- CaPdTeO6 in P-31c: ML-r2SCAN meta-GGA predicted band gap volume deformation potential -1.5 eV